Predictions of a model fitted to DFT for possibly hypothetical materials.

## monoclinic PbU$_{4}$O$_{12}$ [No. 12], neutral oxygen vacancy, O-rich chemical potentials
ML-r²SCAN results
defect formation enthalpy ΔH$_{f}$: 3.6 eV

## Ag(001)/TiO2-terminated cubic perovskite-type SrTiO$_{3}$(001) interface
ML-r²SCAN+rVV10 with HSE06 band edges results
Schottky barrier Φ$_{n}$: 0.2 eV

## orthorhombic Lu$_{2}$S$_{2}$BrCl (001) surface [No. 25]
ML-r²SCAN results
S adsorption energy (r2SCAN): 1.3 eV

## monoclinic Mg$_{3}$Mn$_{4}$S$_{8}$ [No. 12]
ML-r²SCAN results
compression modulus: 75 GPa

## Ga in Cu at 500 K
ML-r²SCAN results
grain-boundary segregation free energy ΔG$_{seg}$: -0.2 eV

## Nb15Cu8Sn8Rh45 [C2/m]
ML-r²SCAN results
estimated electronic band gap: 0.0 eV

## monoclinic InPdSi$_{2}$ [No. 11]
ML-r²SCAN results
compression modulus: 99 GPa

## NiS(11$\bar{2}$0) on top of LaMg$_{3}$(100)
ML-r²SCAN+rVV10 results
remark: this method failed a lab check
work of separation (WoS): 3.0 J/m^2

## LaGaO$_{3}$–SrSnO$_{3}$ heterointerface, (001) orientation, at the in-plane lattice constant of SrTiO$_{3}$
an ML model of a dielectric-dependent hybrid + spin-orbit coupling results
remark: this method failed a lab check
conduction band lineup (SrSnO$_{3}$ measured from LaGaO$_{3}$): -1.7 eV

## fcc copper, dilute solid solution of rubidium
ML-r²SCAN results
ΔH$_{sol}$ (elemental solute reference): 4.7 eV

## Cu(111)/trigonal SiO$_{2}$(01$\bar{1}$1)
ML-r²SCAN+rVV10 with HSE06 band edges results
remark: this method failed a lab check
Schottky barrier Φ$_{n}$: 3.7 eV

## orthorhombic GaSbO$_{4}$ (gallium antimonate) [No. 65]
ML-HSE06 results
optical dielectric constant: 3.9

## SmGa [Pm-3m], (210) surface
ML-r²SCAN results
work function: 3.4 eV

## amorphous Si67Sc33 oxynitride with 81% N
ML-r²SCAN+rVV10 results
remark: a learned potential made the glass
mass density (ρ): 3.2 g/cm3

## amorphous Zn67Sb24Ga9 oxide
ML-r²SCAN+rVV10 results
remark: a learned potential made the glass
ΔE$_{f}$: -1.6 eV per atom

## monoclinic Zn$_{2}$V$_{2}$S$_{7}$ [No. 15], absolute temperature 300 K
ML-r²SCAN results
isotopically pure lattice thermal conductivity: 2.6 W m-1 K-1

## a-N$_{2}$Si$_{2}$O$_{9}$/Ge insulator-semiconductor interface
ML-r²SCAN with hybrid band edges results
remark: a learned potential made the glass; this method failed a lab check
conduction band lineup (N$_{2}$Si$_{2}$O$_{9}$ measured from Ge): 3.2 eV

## germanium-tellurium-selenium glass (56 at.% Ge, 31 at.% Te and 13 at.% Se)
ML-r²SCAN+rVV10 results
remark: a learned potential made the glass
ΔE$_{f}$: 0.0 eV per atom

## orthorhombic Y$_{7}$Nb$_{14}$Sn$_{2}$Ge$_{15}$ [No. 63]
ML-r²SCAN results
remark: without LO-TO splitting
highest-frequency Γ mode without LO–TO splitting: 300 cm⁻¹

## Ga3Re on amorphous HfSiO4
ML-r²SCAN results
remark: a learned potential made the glass; this method failed a lab check
effective work function: 4.2 eV

## monoclinic PrVO$_{3}$ [No. 14]
ML-r²SCAN+U results
effective mass of a hole (m*$_{h}$): 8 mₑ

## monoclinic Cs$_{8}$Sr$_{7}$ZnAs$_{8}$ [No. 4]
ML-r²SCAN+rVV10 results
effective mass of a hole (m*$_{h}$): 3 mₑ

## InNb7S19 [P-6c2], (0001) surface
ML-r²SCAN results
surface energy per unit area: 0.1 J/m^2

## Y-Al-Si-Ti-O glass (cation ratio Y:Al:Si:Ti = 50:27:14:9)
ML-HSE06 results
remark: a learned potential made the glass
estimated E$_{g}$ (with band tails): 4.8 eV

## Mn(SeO3)2 [P21/c], (001) surface, from the bulk band edges
ML-r²SCAN+U results
IP: 8.3 eV

## cubic Ba$_{3}$BeO$_{4}$ [No. 221]
ML-r²SCANh results
remark: without LO-TO splitting
highest-frequency Γ mode without LO–TO splitting: 594 cm⁻¹

## a-ZrO$_{2}$/PtSb interface
ML-r²SCAN results
remark: a learned potential made the glass
work of adhesion W$_{ad}$ for rigid separation: 0.2 J/m^2

## As$_{2}$Te$_{3}$(001)/BaMg$_{2}$Bi$_{2}$(0001) interface
ML-r²SCAN+rVV10 with HSE06 band edges results
valence band lineup (As$_{2}$Te$_{3}$ measured from BaMg$_{2}$Bi$_{2}$): -0.8 eV

## tetragonal MnRhZn$_{2}$ [No. 139]
ML-r²SCAN results
shear elastic modulus: 59 GPa

## rhombohedral La$_{3}$SbSe$_{3}$ (11$\bar{2}$0) surface [No. 161]
ML-r²SCAN+rVV10 results
surface energy per unit area: 0.9 J/m^2

## monoclinic Be$_{2}$Si$_{2}$SbN$_{3}$ (20$\bar{1}$) surface [No. 5]
ML-r²SCAN results
surface energy per unit area: 1.5 J/m^2

## hexagonal NaYPt$_{6}$Ag$_{2}$Si$_{2}$ [No. 191]
ML-r²SCAN results
estimated electronic band gap: 0.0 eV